Machine-learning estimates, not calculations

{"compound": "P-6m2 MoC(10-11) on Pnma TiSi(110)", "method": "estimated r²SCAN+rVV10", "work of separation [J/m²]": 3.83}
{"compound": "Pd5B2(100) (C2/c) on FePt(100) (P4/mmm)", "method": "estimated r²SCAN+rVV10", "work of separation [J/m²]": 3.74}
{"compound": "R-3m PtCoO2(01-12) on Fm-3m CaF2(111)", "method": "estimated r²SCAN+rVV10", "remark": "this method failed a lab check: work of separation", "work of separation [J/m²]": 0.69}
{"compound": "LaYO3(001) (Pnma) on CuInO2(01-12) (R-3m)", "method": "estimated r²SCAN+rVV10", "work of separation [J/m²]": 1.43}
{"compound": "TeO3(10-11) (R-3c) on MgSb2O6(001) (P42/mnm)", "method": "estimated r²SCAN+rVV10", "work of separation [J/m²]": 1.89}
{"compound": "NbSb2(20-1) (C2/m) on RuAl(111) (Pm-3m)", "method": "estimated r²SCAN+rVV10", "work of separation [J/m²]": 3.14}
{"compound": "Ru(0001)/K-ended KMgF3(001) (cubic perovskite type) interface", "method": "estimated r²SCAN+rVV10", "remark": "this method failed a lab check: a work of adhesion's change between two substrates", "work of separation [J/m²]": 0.36}
{"compound": "YP(100) (Fm-3m) on AlP(100) (F-43m)", "method": "estimated r²SCAN+rVV10", "remark": "this method failed a lab check: work of separation", "work of separation [J/m²]": 1.39}
{"compound": "AgLaOS(001) (P4/nmm) on LaOS(201) (Cmce)", "method": "estimated r²SCAN+rVV10", "work of separation [J/m²]": 0.98}
{"compound": "VRh3(111) (Pm-3m) on Ta5N6(0001) (P63/mcm)", "method": "estimated r²SCAN+rVV10", "work of separation [J/m²]": 3.33}
{"compound": "Co2MnSi(110) (Fm-3m) on ThNi2(10-11) (P6/mmm)", "method": "estimated r²SCAN+rVV10", "work of separation [J/m²]": 3.45}
{"compound": "Pb(111) on BaSO4(100) (baryte structure)", "method": "estimated r²SCAN+rVV10", "remark": "this method failed a lab check: a work of adhesion's change between two substrates", "work of separation [J/m²]": 0.37}
{"compound": "Pnma GeSe(001) on R-3m NaTmS2(10-14)", "method": "estimated r²SCAN+rVV10", "work of separation [J/m²]": 0.33}
{"compound": "CuAl(10-1) (C2/m) on PbTiO3(100) (Pm-3m)", "method": "estimated r²SCAN+rVV10", "remark": "this method failed a lab check: work of separation", "work of separation [J/m²]": 1.86}
{"compound": "Pd2B(101) (Pnnm) on PrAlO3(10-14) (R-3c)", "method": "estimated r²SCAN+rVV10", "remark": "this method failed a lab check: work of separation", "work of separation [J/m²]": 1.15}
{"compound": "TiSi2(010) (Cmcm) on Sr3BiN(110) (Pm-3m)", "method": "estimated r²SCAN+rVV10", "remark": "this method failed a lab check: work of separation", "work of separation [J/m²]": 1.03}
{"compound": "K(110) (Im-3m) on Pd2B(101) (Pnnm)", "method": "estimated r²SCAN+rVV10", "work of separation [J/m²]": 1.42}
{"compound": "TmTl(110) (Pm-3m) on PrAlO3(11-20) (R-3c)", "method": "estimated r²SCAN+rVV10", "remark": "this method failed a lab check: work of separation", "work of separation [J/m²]": 2.18}
{"compound": "Sr4As2O(001) (I4/mmm) on SmSF(001) (P4/nmm)", "method": "estimated r²SCAN+rVV10", "work of separation [J/m²]": 0.57}
{"compound": "PbBr2(001) (Pnma) on SrCaGe(001) (Pnma)", "method": "estimated r²SCAN+rVV10", "work of separation [J/m²]": 1.35}
{"compound": "Ni3P(100) (I-4) on Pt(100) (Fm-3m)", "method": "estimated r²SCAN+rVV10", "work of separation [J/m²]": 3.9}
{"compound": "Fm-3m LaBi(100) on Fm-3m NdTe(100)", "method": "estimated r²SCAN+rVV10", "work of separation [J/m²]": 1.31}
{"compound": "Ta3B2(100) (P4/mbm) on SiC2N4(110) (Pn-3m)", "method": "estimated r²SCAN+rVV10", "remark": "this method failed a lab check: work of separation", "work of separation [J/m²]": 1.18}
{"compound": "Sc5Ge3(10-10) (P63/mcm) on Ti6Ge5(011) (Ibam)", "method": "estimated r²SCAN+rVV10", "work of separation [J/m²]": 2.68}
{"compound": "SmRh(110) (Pm-3m) on Ta2Ni(211) (I4/mcm)", "method": "estimated r²SCAN+rVV10", "work of separation [J/m²]": 3.74}
{"compound": "NbB(001) (Cmcm) on PrCd(110) (Pm-3m)", "method": "estimated r²SCAN+rVV10", "work of separation [J/m²]": 2.79}
{"compound": "ScPO4(100) (I41/amd) on Ba2ZnSb2(110) (Ibam)", "method": "estimated r²SCAN+rVV10", "work of separation [J/m²]": 0.51}
{"compound": "Cmc21 MoP2(010) on R3m GeTe(11-20)", "method": "estimated r²SCAN+rVV10", "remark": "this method failed a lab check: work of separation", "work of separation [J/m²]": 0.67}
{"compound": "Pm-3m YZn(111) on Fm-3m Rh(111)", "method": "estimated r²SCAN+rVV10", "work of separation [J/m²]": 4.1}
{"compound": "Zr2InN(10-10) (P63/mmc) on Th3N4(0001) (R-3m)", "method": "estimated r²SCAN+rVV10", "remark": "this method failed a lab check: work of separation", "work of separation [J/m²]": 1.51}
{"compound": "Ni(110) (Fm-3m) on Nb3B4(001) (Immm)", "method": "estimated r²SCAN+rVV10", "work of separation [J/m²]": 4.32}
{"compound": "PtSi(011) (Pnma) on Ru2B3(10-12) (P63/mmc)", "method": "estimated r²SCAN+rVV10", "work of separation [J/m²]": 3.17}